Surrogate-model predictions

## m-HfO2, B-P pair (B_Hf–P_Hf)
ML-HSE06 results
E_b (energy cost of separating the pair) for Fermi level at the host's own trapped hole's level: 0.82 eV

## alpha-Al2O3, N-Sn pair (N_O–Sn_Al)
ML-predicted HSE06 results
remark: shallow levels aren't counted
transition level (2−/0) above E_v: 6.64 eV

## 3C-SiC [F-43m], Se on C's site next to Sn on C's site
ML-HSE06 results
remark: shallow levels aren't counted
triple donor level (2+/3+) above E_v: 0.02 eV

## monoclinic ZrO2 [P21/c], Ba on Zr's site next to Sc on Zr's site
surrogate HSE06 results
remark: shallow levels aren't counted
transition level (3−/−) above E_v: 2.02 eV